Output of a DFT surrogate for real and hypothetical materials (not calculations).

* SiAs₂S₅ (P4̄2₁m, no. 113): ML-r²SCAN with spin–orbit coupling spin-splitting parameter α of the conduction band 0.090 eV Å
* PaKRb₂O₄ (P2/m, no. 10): ML-r²SCAN with spin–orbit coupling spin-splitting parameter α of the conduction band 0.000 eV Å
* Pb₂SeO₃ (C2/m, no. 12): ML-r²SCAN with spin–orbit coupling spin-splitting parameter α of the conduction band 0.000 eV Å
* Li(H2SeS3)(HSeS3) (Pc): ML-r²SCAN with spin–orbit coupling spin-splitting parameter α of the conduction band 0.124 eV Å
* TiCaSr₂O₇ (P1̄, no. 2): ML-r²SCAN with spin–orbit coupling spin-splitting parameter α of the conduction band 0.000 eV Å
* In₂Ba₃Se₆ (C2/c, no. 15): ML-r²SCAN with spin–orbit coupling spin-splitting parameter α of the conduction band 0.000 eV Å
* SnTl₂Mg₅TeSe₇ (P222, no. 16): ML-r²SCAN with spin–orbit coupling spin-splitting parameter α of the conduction band 0.274 eV Å
* HgHfI2 (R3m): ML-r²SCAN with spin–orbit coupling spin-splitting parameter α of the conduction band 0.367 eV Å
* Ag₅Hf₂YNa₂F₁₈ (P3̄1c, no. 163): ML-r²SCAN with spin–orbit coupling spin-splitting parameter α of the conduction band 0.000 eV Å
* Li2InScTe4 (I-4): ML-r²SCAN with spin–orbit coupling spin-splitting parameter α of the conduction band 0.117 eV Å
* Al6O3N4 (P63/mmc): ML-r²SCAN with spin–orbit coupling spin-splitting parameter α of the conduction band 0.000 eV Å
* Cs3RbS2 (R-3c): ML-r²SCAN with spin–orbit coupling spin-splitting parameter α of the conduction band 0.000 eV Å
* K3BaVIn4S11 (Cm): ML-r²SCAN with spin–orbit coupling spin-splitting parameter α of the conduction band 0.069 eV Å
* CaBaK₂F₆ (P2₁/c, no. 14): ML-r²SCAN with spin–orbit coupling spin-splitting parameter α of the conduction band 0.000 eV Å
* C6H4BrNO (P21/c): ML-r²SCAN with spin–orbit coupling spin-splitting parameter α of the conduction band 0.000 eV Å
* CaIn2Fe4Hg4Se14 (P63mc): ML-r²SCAN with spin–orbit coupling spin-splitting parameter α of the conduction band 0.108 eV Å
* Ga₂S₃ (gallium(III) sulfide) (P2₁/c, no. 14): ML-r²SCAN with spin–orbit coupling spin-splitting parameter α of the conduction band 0.000 eV Å
* Na₃Rb₂P₃O₁₀ (P3̄, no. 147): ML-r²SCAN with spin–orbit coupling spin-splitting parameter α of the conduction band 0.000 eV Å
* TiKRbSe₃ (C2/m, no. 12): ML-r²SCAN with spin–orbit coupling spin-splitting parameter α of the conduction band 0.000 eV Å
* Rb2Na3Br5 (Pmna): ML-r²SCAN with spin–orbit coupling spin-splitting parameter α of the conduction band 0.000 eV Å
* Al₂Sr₅S₈ (Cmce, no. 64): ML-r²SCAN with spin–orbit coupling spin-splitting parameter α of the conduction band 0.000 eV Å
* GePO₄F (Pnma, no. 62): ML-r²SCAN with spin–orbit coupling spin-splitting parameter α of the conduction band 0.000 eV Å
* Cr₂La₄S₉ (P1̄, no. 2): ML-r²SCAN with spin–orbit coupling spin-splitting parameter α of the conduction band 0.000 eV Å
* C₆H₉ClN₂ (P1̄, no. 2): ML-r²SCAN with spin–orbit coupling spin-splitting parameter α of the conduction band 0.000 eV Å